Estimates from a network trained on simulations for possibly hypothetical materials (not first-principles results)

Q: What does ML-r²SCAN+U give for Na6CoF8 [Fm-3m] (at 300 K)?
A: The median lifetime of heat-carrying phonons is 5 ps.

Task: estimate the ML-r²SCAN+U result for NiSbO4 [Pnma] (calculated at 300 K).
Answer: median lifetime of heat-carrying phonons 13 ps

Q: What does ML-DFT (r2SCAN) give for Ta6Sr3C4O26 [P-62m] (calculated at 300 K)?
A: The median lifetime of heat-carrying phonons is 1.1 ps.

Task: estimate the ML-r²SCAN+rVV10 result for MgBr2 [I41/acd] (at 300 K).
Answer: median lifetime of heat-carrying phonons 10 ps

Task: estimate the ML-DFT (r2SCAN) result for AuLaS3 [Pnma] (calculated at 300 K).
Answer: median lifetime of heat-carrying phonons 13 ps

Q: What does ML-DFT (r2SCAN) give for AlIn7La24O48 [Cm] (calculated at 300 K)?
A: The median lifetime of heat-carrying phonons is 17 ps.

Q: What does ML-r²SCAN+U give for HfSnF6 [P-1] (calculated at 300 K)?
A: The median lifetime of heat-carrying phonons is 1.5 ps.

Task: estimate the ML-DFT (r2SCAN) result for LaNbO4 [I4_1/amd] (calculated at 300 K).
Answer: median lifetime of heat-carrying phonons 8 ps